Estimates for ideal, clean interfaces

surrogate r²SCAN+rVV10 run on TaRu(101)/NaN3(01-12) (remark: this method failed a lab check: work of separation) finished: work of separation = 1.02 J/m²
surrogate r²SCAN+rVV10 run on P-6m2 TaN(10-10) on F-43m GaSb(110) (remark: this method failed a lab check: work of separation) finished: work of separation = 0.68 J/m²
surrogate r²SCAN+rVV10 run on Pm-3m SmRh(111) on Fm-3m Rh(111) finished: work of separation = 3.84 J/m²
surrogate r²SCAN+rVV10 run on Ta2N(10-10)/Ti5Te4(110) finished: work of separation = 1.92 J/m²
surrogate r²SCAN+rVV10 run on ZrRh3(100)/KNbO3(010) (remark: this method failed a lab check: work of separation) finished: work of separation = 1.61 J/m²
surrogate r²SCAN+rVV10 run on B(01-12)/MgWO4(010) finished: work of separation = 2.4 J/m²
surrogate r²SCAN+rVV10 run on Sn(100)/CoGe2(201) finished: work of separation = 1.37 J/m²
surrogate r²SCAN+rVV10 run on BaNiO3(11-20)/Ag2BaGeS4(001) finished: work of separation = 0.65 J/m²